Rough figures, taken from calculations and perturbed at random

wurtzite GaN, carbon at a nitrogen site next to indium on the gallium site / approximate HSE06 (remark: the host may rearrange around C_N(+3)) / binding energy (positive if they attract) (C_N(+3) + In_Ga(0) → C_N–In_Ga(+3)): 0.92 eV
alpha-quartz SiO2, complex of Al in place of one Si atom and Mg replacing a Si atom / approximate HSE06 (remark: the host may rearrange around Mg_Si(0)) / pair binding energy at total charge -1: 1.38 eV
cubic diamond (C), B on C's site next to interstitial C / approximate HSE06 / pair binding energy (B_C(-1) + C_i(+1) → B_C–C_i(0)): 1.78 eV
molybdenite (MoS2) in P63/mmc, first-neighbour pair formed by N on the S sublattice and one W atom in place of a host Mo atom / approximate HSE06 / binding energy (positive if they attract) (between neutral defects): 0.06 eV
Si-I, complex of a single N atom replacing Si and Ge at a site normally held by Si at nearest-neighbour separation / approximate HSE06 / neutral complex dissociation energy: 0.03 eV
quartz-type GeO2, one Hf atom in place of a host Ge atom paired with one F atom in place of a host O atom at nearest-neighbour distance / approximate HSE06 / binding energy (positive if they attract) (Fermi level at mid-gap): -0.17 eV
monoclinic HfO2, C-on-O substitution adjacent to substitutional Mg on the Hf site / approximate HSE06 / binding energy (positive if they attract) (Fermi level at the conduction band's bottom): -1.63 eV
4H-SiC, 1NN complex of As occupying one Si site with substitutional As on the Si site / approximate HSE06 (remark: a level of As_Si–As_Si(0) may be missing) / binding energy (positive if they attract) (As_Si(+1) + As_Si(+1) + 2 e⁻ → As_Si–As_Si(0)): 0.05 eV
baddeleyite (ZrO2), complex of the Cl-on-O substitution and the C_O substitutional defect at nearest-neighbour separation / approximate HSE06 (remark: a level of C_O–Cl_O may be missing) / neutral-state association energy: 1.92 eV
wurtzite AlN, complex of Sc substituting for Al and substitutional Ti on the Al sublattice / approximate HSE06 / binding energy (attraction positive) for Sc_Al(0) + Ti_Al(0) → Sc_Al–Ti_Al(0): 0.34 eV
alpha-SnO in P4/nmm, In on Sn's site next to a vacancy of O / approximate HSE06 / binding energy for all-neutral constituents: 0.16 eV
cubic BN, C_N-S_N pair / approximate HSE06 / binding energy for all-neutral constituents: 5.9 eV
rutile SnO2, 1NN complex of In occupying one Sn site with a vacancy on the O sublattice / approximate HSE06 / binding energy for all-neutral constituents: 2.87 eV
Si2N2O in Cmc21, C on N's site next to N on O's site / approximate HSE06 / defect-pair binding energy for C_N(0) + N_O(-1) → C_N–N_O(-1): -0.14 eV
HfSiO4 in I41/amd, first-neighbour pair formed by Al at a site normally held by Si and Al on the Si sublattice / approximate HSE06 / binding energy of the pair in charge state -2: -0.54 eV
CuAu-I ordered InGaAs2, complex of one S atom in place of a host As atom and S on the As sublattice at nearest-neighbour separation, an ordered alloy / approximate HSE06 / equilibrium binding energy at the valence band's top: -0.59 eV